# Predictions of a model fitted to DFT for real and hypothetical materials

CuPd14Ti in P4/mmm by ML-r2SCAN, quasi-harmonic to first order => mean linear thermal expansion coefficient at 300 K from r2SCAN 12.1 ppm/K
CaLa2Al6 in I41/amd by ML-r2SCAN, quasi-harmonic to first order => mean linear thermal expansion coefficient at 300 K from r2SCAN 12.5 ppm/K
Al4CuPd2Y in R-3m by ML-DFT (r2SCAN) => αV/3 at 300 K 12.1 ppm/K
Zn7CdO8 in P3m1 by ML-DFT (r2SCAN) => αV/3 at 300 K 3.9 ppm/K
SnCo4Se8 in F-43m by ML-r2SCAN+rVV10 => αV/3 at 300 K 9.6 ppm/K
Ga3O3N in P63/m by ML-r2SCAN, quasi-harmonic to first order => mean linear thermal expansion coefficient at 300 K from r2SCAN 2.1 ppm/K
Rh4VAl3 in P4mm by ML-r2SCAN, quasi-harmonic to first order => mean linear thermal expansion coefficient at 300 K from r2SCAN 8.7 ppm/K
Fe2MnCr in I4/mmm by ML-r2SCAN, quasi-harmonic to first order => mean linear thermal expansion coefficient at 300 K from r2SCAN 12.6 ppm/K
Mg5ZnN4 in Pmmn by ML-DFT (r2SCAN) => αV/3 at 300 K 10.0 ppm/K
Ga2In21AlAs24 in Pmn21 by ML-r2SCAN+rVV10 => αV/3 at 300 K 5.2 ppm/K
V9Ag4Ge2Pd8 in Pm by ML-r2SCAN, quasi-harmonic to first order => mean linear thermal expansion coefficient at 300 K from r2SCAN 13.2 ppm/K
Ti3AuSi8 in Pm-3m by ML-DFT (r2SCAN) => αV/3 at 300 K 10.6 ppm/K
RuIn2Mg5Ca2 in Pmm2 by ML-r2SCAN, quasi-harmonic to first order => mean linear thermal expansion coefficient at 300 K from r2SCAN 17.2 ppm/K
Y4Hf8N5 in R-3m by ML-r2SCAN, quasi-harmonic to first order => mean linear thermal expansion coefficient at 300 K from r2SCAN 6.7 ppm/K
Rh8Zn19Y11 in Immm by ML-r2SCAN, quasi-harmonic to first order => mean linear thermal expansion coefficient at 300 K from r2SCAN 13.9 ppm/K
LiCo3 in Pm-3m by ML-r2SCAN, quasi-harmonic to first order => mean linear thermal expansion coefficient at 300 K from r2SCAN 15.7 ppm/K
TaScCl2 in P63/mmc by ML-r2SCAN, quasi-harmonic to first order => mean linear thermal expansion coefficient at 300 K from r2SCAN 13.6 ppm/K
ZrHf2Ge2As4 in P4/nmm by ML-r2SCAN, quasi-harmonic to first order => mean linear thermal expansion coefficient at 300 K from r2SCAN 10.8 ppm/K
ZrCaN2 in R-3m by ML-r2SCAN, quasi-harmonic to first order => mean linear thermal expansion coefficient at 300 K from r2SCAN 9.8 ppm/K
Pt6La2Sb in C2/m by ML-r2SCAN, quasi-harmonic to first order => mean linear thermal expansion coefficient at 300 K from r2SCAN 10.5 ppm/K
NiSc2Ca in Cmcm by ML-DFT (r2SCAN) => αV/3 at 300 K 13.5 ppm/K
Cu8Co16Zr15Ge4 in Immm by ML-r2SCAN, quasi-harmonic to first order => mean linear thermal expansion coefficient at 300 K from r2SCAN 9.8 ppm/K
SiTeO5 in C2 by ML-r2SCAN, quasi-harmonic to first order => mean linear thermal expansion coefficient at 300 K from r2SCAN 5.2 ppm/K
AuY2P3O12 in R-3c by ML-DFT (r2SCAN) => αV/3 at 300 K 1.7 ppm/K